Estimated by a model fitted to DFT

compound	space group	system	theory	remark	result
HfO$_2$	Pca2$_1$	Si-In pair ($\mathrm{Si_{Hf}}$–$\mathrm{In_{Hf}}$)	ML-predicted HSE06 hybrid DFT	shallow levels aren't counted	transition level above valence band (+1/0) 0.63 eV
rhombohedral AlLaO$_3$	R$\bar{3}$c	Hf-C pair ($\mathrm{Hf_{La}}$–$\mathrm{C_{O}}$)	ML-estimated HSE06 hybrid DFT	shallow levels aren't counted	transition level above valence band (0/-1) 3.21 eV
alpha-Al$_2$O$_3$	-	Co-F pair ($\mathrm{Co_{i}}$–$\mathrm{F_{O}}$)	surrogate HSE06 hybrid DFT	shallow levels aren't counted	transition level above valence band (0/-1) 7.41 eV
hafnon (HfO$_4$Si)	-	Be-As pair ($\mathrm{Be_{Hf}}$–$\mathrm{As_{Si}}$)	surrogate HSE06 hybrid DFT	shallow levels aren't counted	transition level above valence band (+1/0) 0.93 eV
3C-CSi	F$\bar{4}$3m	B-As pair ($\mathrm{B_{C}}$–$\mathrm{As_{C}}$)	ML-HSE06 hybrid DFT	shallow levels aren't counted	transition level above valence band (+1/0) 0.48 eV
wurtzite GaN	P6$_3$mc	Mo-B pair ($\mathrm{Mo_{Ga}}$–$\mathrm{B_{Ga}}$)	surrogate HSE06 hybrid DFT	shallow levels aren't counted	transition level above valence band (+3/+2) 0.88 eV
rock-salt MgO	-	N-Hf pair ($\mathrm{N_{O}}$–$\mathrm{Hf_{Mg}}$)	surrogate HSE06 hybrid DFT	shallow levels aren't counted	transition level above valence band (+2/+1) 0.81 eV
zinc-blende ZnSe	F-43m	I on Se's site next to Ti on Zn's site	ML-estimated HSE06 hybrid DFT	shallow levels aren't counted	transition level above valence band (+2/+1) 0.99 eV